# Values estimated by a neural network for known or invented materials

monoclinic C2 Cr1 O8 Ta1 (P21/m, no. 11), (001)-oriented surface, from the bulk band edges
functional: ML-hybrid DFT (HSE06)
E_vac − E_VBM: 9.37 eV

cubic ordered Ga0.875Al0.125P (F-43m, no. 216)
functional: ML-DFT (r2SCAN)
direction-averaged coefficient of linear thermal expansion (CLTE) at 300 K: 5.0 ×10⁻⁶ K⁻¹

monoclinic Ag20 Ba1 La1 Sc1 Sr1 (Cm, no. 8)
functional: ML-DFT (r2SCAN)
estimated band gap: 0.00 eV

a-Ti0.9Zn0.1O1.38N0.35/1L MoS2 gate stack
functional: ML-r2SCAN with hybrid band edges
remark: a learned potential made the glass; this method failed a lab check
CBO (Ti0.9Zn0.1O1.38N0.35 minus MoS2): 0.45 eV